Estimated by a model fitted to DFT

| crystal | symmetry | case | functional | result |
|---|---|---|---|---|
| AlN | - | Ta on interstitial sites with charge +3, wurtzite | ML-HSE06 | migration barrier 1.87 eV |
| zinc-blende ZnTe | - | interstitial C in the -1 charge state | estimated r2SCAN | activation energy for migration 0.61 eV |
| fluorite-type CoSi2 | - | Sn_Si + V_Si complex | ML-estimated r2SCAN | migration energy 2.13 eV |
| rhombohedral LiTaO3 | - | Pt atom at an interstitial site in charge state 0 | surrogate r2SCAN | migration energy 1.36 eV |
| BAs | F-43m | migration of interstitial Mn, zinc-blende, charge +1 | surrogate r2SCAN | migration barrier 1.77 eV |
| Si | - | Mn_int [+2], diamond-cubic | ML-r2SCAN | migration barrier 0.74 eV |
| Y3Al5O12 | Ia-3d | migration of interstitial S, garnet, charge +2 | ML-predicted HSE06 | activation energy for migration 1.31 eV |
| cuprite Cu2O | - | +3 state of diffusing Cr interstitials | ML-r2SCAN | long-range migration barrier 0.77 eV |
| ZrSiO4 | I41/amd | Ni_i in the +1 charge state, zircon-type | ML-HSE06 | migration enthalpy 0.31 eV |
| GaN | P63mc | Mn_i in charge state +3, wurtzite | ML-r2SCAN | migration barrier 1.35 eV |
| wurtzite ZnO | - | N(O) diffusing via V(O) in charge state +3 | ML-r2SCAN | migration enthalpy 1.41 eV |
| wurtzite BeO | - | Mo interstitial with charge +1 | surrogate r2SCAN | migration enthalpy 1.43 eV |
| Y2O3 | Ia-3 | W atom at an interstitial site with charge +4, bixbyite | surrogate r2SCAN | hopping barrier for long-range diffusion 2.14 eV |
| Nb | Im-3m | vacancy-assisted I on Nb sites (with V_Nb), bcc | ML-r2SCAN | rate-limiting migration barrier 1.2 eV |
| Al2O3 | R-3c | Mg atom at an interstitial site in charge state 0, corundum | ML-predicted r2SCAN | migration barrier 1.96 eV |
| SrTiO3 | I4/mcm | P hopping via vacancies, tetragonal, on O's site, paired with a vacancy of O, charge +1 | ML-predicted r2SCAN | energy barrier for diffusion (excluding formation) 1.34 eV |
| TiO2 | - | Zn(i)^0, rutile | estimated r2SCAN | migration enthalpy 0.67 eV |
| diamond | - | 0 state of Te on interstitial sites | ML-predicted r2SCAN | kinetic barrier to long-range diffusion 6.32 eV |
| bixbyite Sc₂O₃ | #206 | interstitial vanadium diffusion, charge state +1 | estimated HSE06 | migration barrier 1.97 eV |
| cubic BN | - | interstitial Ge atom in the -2 charge state | ML-r2SCAN | long-range migration barrier 2.47 eV |
| Si3N4 | - | mobile interstitial Re, q = +2, β-phase | ML-predicted HSE06 | migration barrier 1.08 eV |
| SiC | P63mc | Ru_i^+1, 4H | estimated r2SCAN | energy barrier for diffusion (excluding formation) 2.29 eV |
| orthorhombic YF3 | - | interstitial Ge atom in the +4 charge state | ML-predicted HSE06 | migration enthalpy 1.93 eV |
| HfSiO4 | I41/amd | Mo on interstitial sites with charge +6, zircon-type | ML-predicted HSE06 | activation energy for migration 1.47 eV |